Throughout this document, values are a machine-learned model's estimates of what the named functional would produce, not calculations or measurements. Some random noise has been added.

In surrogate HSE06, the incremental binding energy (separate cluster and interstitial minus the combined complex, all neutral) associated with the Co_i defect trapped by the vacancy-centred Ge4V cluster in diamond cubic Si (Fd-3m) is 3.0 eV.
The surrogate HSE06 value of the complex binding energy (neutral defects, energy cost of separating the pair) for the Hf_Ge–H_Si pair in zinc-blende Si₀.₅Ge₀.₅ (No. 216, an ordered alloy) is about 2.3 eV.
Surrogate HSE06 puts the binding energy Eb (neutral defects, > 0 is attractive) for bromine on the germanium site complexed with the hydrogen interstitial in zincblende Si0.5Ge0.5 (F-43m, long-range-ordered alloy) at about 2.29 eV.
Note that the surrogate HSE06 interstitial trapping energy (energy before capture minus energy after, neutral charge states throughout) for one N atom in an interstitial position attached to a dopant-vacancy complex of composition Sn3V in diamond cubic Si (Fd-3m) is 3.3 eV.
With surrogate r2SCAN, the minimum segregation energy (interface minus semiconductor interior, at the most favourable site) for Mo at an interstitial site at an interface site in the K (bcc)/Si(111) stack (remark: an idealized interface) is about -1.27 eV.
The E_b (neutral defects, positive means attraction) for Au on Ca's site next to S on F's site in CaF2 (Fm-3m), according to surrogate HSE06, is 3.0 eV.
For an interface holding 0.38 ML of C between Sn(100) and Hf-terminated SrHfO3(101) (remark: not checked against measurements), the surrogate r2SCAN relaxed separation work is 0.58 J/m².
With the surrogate r2SCAN functional, the interfacial work of separation (both surfaces relaxed, impurity retained by the one that binds it more strongly) for the Cu(111)/Zr-terminated ZrB2(0001) junction incorporating an amount of N equivalent to 0.17 ML (remark: not checked against measurements) works out to 2.58 J/m².
Surrogate r2SCAN | a single Nb interstitial at the C49-TiSi2/SiGe(110) interface (remark: an idealized interface) | interface segregation energy (referenced to the dopant inside the semiconductor, negative if the best interface site attracts it) | -2.77 eV
Result for one Cr atom in an interstitial position at the junction of Ir2Si (Co2Si type) and Si(111) (remark: an idealized interface), surrogate r2SCAN level, segregation energy per atom (most stable interface position minus a position inside the semiconductor): -2.0 eV.
Next is Pb(111) on baddeleyite-type ZrO2(-111) with an amount of Ti equivalent to 0.33 ML trapped beneath the film (remark: not checked against measurements), where surrogate r2SCAN puts the work of separation (relaxed separated slabs minus the joined interface, per unit area, with the impurity on its preferred side) at about 0.63 J/m².
If you need the work of separation for the Al3Sc(111)/B-terminated HfB2(0001) junction incorporating a sheet density of 1.1e15 C atoms per cm² (remark: not checked against measurements), surrogate r2SCAN gives about 1.6 J/m².
The table lists the surrogate r2SCAN interface segregation energy (lowest-energy interface site minus semiconductor bulk site) for a substitutional Ge atom at the boundary between Si(111) and a film of YTe (remark: an idealized interface) as 0.1 eV.
Using surrogate r2SCAN, we find that the segregation energy (negative when the best interface site is more stable than a site inside the semiconductor) for an extra Au atom between lattice sites at the interface that Si(110) forms with LaGa2 (remark: an idealized interface) is -2.9 eV.
What does surrogate HSE06 give for the binding energy (positive if they attract) (between neutral defects) of the (W_{Ge}–Mo_{Ge}) defect complex in α-Ge? about 1.47 eV.
